Within ML-HSE, the (211) surface of Sr4ZrSe6 (Pm-3m) (from the bulk band edges) is found to have an ionisation energy of 4.53 eV. Within ML-r2SCAN+rVV10, the (100) surface of ordered PoTe0.5Se1.5 (Cmc2_1) (from the bulk band edges) is found to have an ionisation energy of 5.34 eV. The (10-11) surface of SnO2 (P3_221) (from the bulk band edges) was studied in ML-r²SCAN, where its ionisation energy equals 8.78 eV. Within ML-r²SCAN, the (001) surface of Zn3AsTe2 (Pbca) (from the bulk band edges) is found to have an ionisation energy of 4.94 eV.